Machine-learning estimates for materials that may not exist (not first-principles results):

Calculations on monoclinic RhTaO4 (P2/c) with ML-HSE06, of the electrons alone, at long wavelengths yield a refractive index of 2.47.

With ML-HSE06, we obtain for ZrV2O5 (Pmc21) a refractive index of 2.29.

With ML-r²SCAN, we obtain for rhombohedral Cs2RbAlF6 (R-3m) a refractive index of 1.460.

Calculations on BiGaIn2S6 (C2/c) with ML-HSE06 yield a refractive index of 2.54.

With ML-r²SCAN, we obtain for orthorhombic Mg2SbN3 (Cmc21) a refractive index of 2.23.

Calculations on SrBe(CN2)2 (I4/mcm) with ML-r2SCANh, of the electrons alone, at long wavelengths yield a refractive index of 1.81.

Calculations on hexagonal La3AsTe3 (P63/mmc) with ML-HSE06 yield a refractive index of 3.04.

With ML-HSE06, we obtain for orthorhombic cadmium tetraphosphide (C2221) a refractive index of 3.32.